# ML estimates for known or invented materials

- Ag2AlS4Y (space group No. 1): ML-r²SCAN Debye temperature 249 K
- GdAl (space group Pbcm): ML-r²SCAN Debye temperature 296 K
- BiC2InSc4 (space group No. 187): ML-r²SCAN Debye temperature 394 K
- BaGa2S2Se2 (space group No. 66): ML-r2SCAN+rVV10 Debye temperature 235 K
- LuPdSi2Y (space group No. 167): ML-r²SCAN Debye temperature 356 K
- Ca3Ge3Pt (space group No. 12): ML-r²SCAN Debye temperature 318 K
- S6Sc2U (space group No. 15): ML-r2SCAN+rVV10 Debye temperature 281 K
- WCo3 (space group Pmm2): ML-r²SCAN Debye temperature 433 K
- Cs2Se3 (space group P42mc): ML-r2SCAN+rVV10 Debye temperature 130 K
- CRu2YZn2 (space group No. 123): ML-r²SCAN Debye temperature 449 K
- Bi2Mg10Pt5Sr3 (space group No. 146): ML-r2SCAN+rVV10 Debye temperature 217 K
- AlB2GeRh4Y5 (space group No. 216): ML-r²SCAN Debye temperature 321 K
- Rh7Zn (space group No. 225): ML-r²SCAN Debye temperature 462 K
- CTaTi2 (space group No. 11): ML-r²SCAN Debye temperature 420 K
- Ag2BaY (space group No. 225): ML-r²SCAN Debye temperature 162 K
- O12Ra4Ta2W (space group No. 160): ML-r²SCAN Debye temperature 347 K
- Cu3TaTe4 (space group No. 215): ML-r²SCAN Debye temperature 209 K
- Y5NiRu4 (space group P4/mmm): ML-r²SCAN Debye temperature 309 K
- Y2Bi2O7 (space group P21): ML-r²SCAN Debye temperature 366 K
- C2MnN2NiO10Zn2 (space group No. 2): ML-r²SCAN Debye temperature 452 K
- BaBi2Te4 (space group No. 97): ML-r2SCAN+rVV10 Debye temperature 143 K
- Ca6Bi2SbP (space group P21/c): ML-r2SCAN+rVV10 Debye temperature 218 K
- PrPdGe3 (space group I4mm): ML-r²SCAN Debye temperature 268 K
- AlGe2MnPt7Sc (space group No. 63): ML-r²SCAN Debye temperature 273 K
- O4Sr2W (space group No. 61): ML-r2SCAN+U Debye temperature 384 K
- IrNiTi4 (space group No. 123): ML-r²SCAN Debye temperature 427 K
- La2S3Zn2 (space group C2/m): ML-r²SCAN Debye temperature 301 K
- Ag10Ba2CdY2 (space group No. 156): ML-r²SCAN Debye temperature 172 K
- Ba2CIr (space group No. 71): ML-r2SCAN+rVV10 Debye temperature 152 K
- Mg3P4Y2 (space group No. 187): ML-r²SCAN Debye temperature 450 K
- La3Pt2Ni2Si4 (space group P-1): ML-r²SCAN Debye temperature 300 K
- CoInLa2Rh (space group No. 107): ML-r²SCAN Debye temperature 194 K